Compound  Theory  Remark  Electron barrier [eV]
LaSn3(110)/RuGe(100) contact  ML-r2SCAN+rVV10 with HSE06 band edges  this method failed a lab check  0.3
Co2FeAl(110)/BaZrO3(100) contact  ML-r2SCAN+rVV10 with HSE06 band edges  this method failed a lab check  1.6
Fm-3m ScS(100) on P42/mnm ZnSb2O6(100)  ML-r2SCAN+rVV10 with HSE06 band edges  this method failed a lab check  -0.5
P63/mmc Be(0001) on R-3m Sb2Te3(0001)  ML-r2SCAN+rVV10 with HSE06 band edges  this method failed a lab check  0.1
Pm-3m NbIr3(100) on Fm-3m PbTe(100)  ML-r2SCAN+rVV10 with HSE06 band edges  this method failed a lab check  -0.1
PrMg2(100)/Na2Se(111) contact, fit 2  ML-r2SCAN+rVV10 with HSE06 band edges  this method failed a lab check; 4f levels left out  0.2
Al(110)/Dy2O3(110) contact  ML-r2SCAN+rVV10 with HSE06 band edges  this method failed a lab check; 4f levels left out  1.0
MgAg(100)/BP(110) contact  ML-r2SCAN+rVV10 with HSE06 band edges  this method failed a lab check  1.3